Values estimated by a neural network for real and hypothetical materials:

[ML-r2SCAN meta-GGA] Al₂BaGaPtSn in R-3m, rhombohedral: plasma frequency ωp = 4.17 eV